| Crystal | Space group | Case | Theory | Remark | Ionization potential [eV] |
|---|---|---|---|---|---|
| Sr₃HoFeO₆ | R-3c, no. 167 | (01-12) slab, from the bulk band edges | ML-r²SCAN+U | 4f levels left out | 3.80 |
| CrMoO₆ | P2₁/m, no. 11 | (001) slab, from the bulk band edges | ML-DFT-HSE06 | - | 9.48 |
| Mg₂BSb₄P | C2/c, no. 15 | (111) slab, from the bulk band edges | ML-DFT-HSE06 | - | 4.78 |
| Rb₄PbO₄ | P2₁/c, no. 14 | (102) slab, from the bulk band edges | ML-DFT-HSE06 | - | 4.35 |